ML-r2SCAN+rVV10 with HSE06 band edges gives Cd(0001) bonded to ZrO2-ended cubic perovskite-structured BaZrO3(001) an electron barrier of 1.56 eV. ML-r2SCAN+rVV10 predicts that magnesium indium sulfide (MgIn2S4) (R-3m) has a predicted band gap of 1.50 eV.